None of the values below was calculated or measured; each is a machine-learned estimate of what the named method would yield. Some random noise has been added.

Q: What is the estimated HSE06 pair binding strength (energy by which the neutral pair lies below its separate neutral constituents) for Ti on the Si sublattice and the Cr_i defect on neighbouring sites in Si? A: 1.3 eV.
With exchange and correlation described by estimated HSE06, the interstitial detachment energy (cost of moving the added interstitial far from the cluster, all species neutral) for Si (Fd-3m) containing an extra Pd atom between lattice sites attached to the P2V complex is about 3.60 eV.
Estimated HSE06 | one Fe atom in an interstitial position paired with an interstitial Co atom at nearest-neighbour distance in Si | pair binding energy (energy of the isolated neutral defects minus that of the neutral pair) | 0.9 eV
Estimated HSE06 | a defect pair in silicon with one F atom in place of a host Si atom next to substitutional Mg | binding energy (separated minus paired, all defects neutral) | 3.2 eV
Applied to an interstitial F atom with F at a site normally held by Ge as its nearest neighbour in Ge (Fd-3m), estimated HSE06 gives the neutral-pair binding energy as 2.1 eV.
Within estimated HSE06, the total binding energy (fully separated minus clustered, neutral charge states throughout) for a single Te2Sn2V defect in Si comes to 7.0 eV.
For the vacancy-dopant cluster binding energy (amount by which the neutral cluster lies below all its isolated neutral parts) of the SiMg2V cluster in Ge (Fd-3m), estimated HSE06 yields 3.29 eV.
Evaluating the trap binding energy (last interstitial only, all species neutral, positive if trapped) for interstitial Na added to the vacancy-dopant cluster Se4V in germanium with estimated HSE06 gives about 1.27 eV.
